pretty sure the ML-estimated refractive index of CaFe3Te2C3O14 is 1.80
pretty sure the ML-estimated bulk modulus B of ISe is 8 GPa
pretty sure the ML-estimated forbidden gap of Bi2Nb2O9Sn is 3.25 eV
pretty sure the ML-estimated θ_D of AuGePt2 is 210 K
pretty sure the ML-estimated forbidden gap of Rh2NCl3 is 2.06 eV
pretty sure the ML-estimated thermal conductivity of PrSbN2O is 3.06 W/(m K)
pretty sure the ML-estimated forbidden gap of Al32Ir6S21 is 1.23 eV
pretty sure the ML-estimated forbidden gap of ordered Mg0.5Cd0.5S is 3.55 eV